Estimates, from a fitted model

For each compound: ML-estimated lattice thermal conductivity [W/(m K)]; ML-estimated bulk modulus K [GPa]; ML-estimated volume per atom [Å^3]; ML-estimated Debye temperature Θ_D [kelvins]
Sm-Ga-Fe compound SmGa₈Fe₄, 3.7, 112, 15.26, 361
Na₈TiP₄ (sodium titanium phosphide), 1.4, 29.5, 23.5, 332
Ag₀.₀₁Bi₂TeS₁.₇Se₀.₃, 0.63, 38.6, 28.8, 172
TmPdBi, 3.5, 95, 23.7, 207
SbPt₂I, 1.5, 62, 24.0, 136
Gd-Mn-Al compound GdMn₄Al₈, 6.5, 101, 15.46, 483
Pr0.9Fe3.84Rh0.16Sb12, 1.2, 90, 22.3, 297
Rb₄MgAs₂ (rubidium magnesium arsenide), 0.59, 15.6, 41.0, 148
MgNaP (magnesium sodium phosphide), 2.9, 42.5, 21.4, 432
TaCo₂Te₃ (tantalum cobalt telluride), 3.5, 41.6, 21.6, 192
Mg₃SiS₅, 3.7, 59, 19.70, 420
Ti-Bi-Pt compound Ti₄Bi₂Pt, 3.5, 100, 19.93, 237
Rb-Sr-Bi compound RbSr₂Bi₂, 0.9, 24.4, 40.5, 141
Co-V-Al compound Co₃V₂Al₁₈ (Fd3̄m, no. 227), 3.5, 117, 15.01, 491
Hg₃As₂ (mercury arsenide), 0.46, 42.9, 25.1, 130
Yb₀.₃Co₄Sb₃O₉, 3.2, 74, 13.60, 327
CeRhSb0.99Te0.01, 2.5, 88, 22.6, 239
YCuSb₂ (yttrium copper antimonide), 2.5, 75, 22.5, 223
KPrGeS₄, 1.1, 26.1, 26.0, 223
Cu₃GeAs₇, 3.9, 75, 20.3, 293
Fe₀.₃Mn₀.₇Ge₀.₆ (iron manganese germanide), 4.5, 96, 13.70, 378
Yb0.94Fe3.85Ru0.15Sb12.07, 1.2, 90, 22.2, 285
MgCuS₂ (magnesium copper sulfide), 4.8, 70, 19.04, 317
Sn₀.₉₆Ge₀.₀₄Te, 2.1, 37.8, 31.5, 197
Yb₀.₉₄Hf₂.₄Zr₁.₆Sb₁₂.₀₇ (ytterbium hafnium zirconium antimonide), 1.4, 80, 24.9, 253
MgTi(PtSb)2, 3.4, 125, 19.71, 271
Pt₀.₉₉Rh₀.₀₁As₂ (platinum rhodium arsenide) (Pa3̄, no. 205), 18, 215, 17.66, 369
ZrCo₀.₉₇Ir₀.₀₃Sb (zirconium cobalt iridium antimonide) (F4̄3m, no. 216), 13, 138, 18.57, 388
ErPTe, 3.1, 68, 23.7, 261
OsTeBi2, 1.5, 64, 26.6, 141
CuIn₀.₅Al₀.₅Te₂ (copper indium aluminum telluride), 4.3, 47.8, 28.2, 211
SrSiAs, 2.9, 49.9, 25.8, 294